ML-r²SCAN predicts that Ir2 Ni1 Ru1 Ti2 Zn2 [P-4m2] has a resistivity–mean free path product along the best axis of 37.4 ×10⁻¹⁶ Ω m².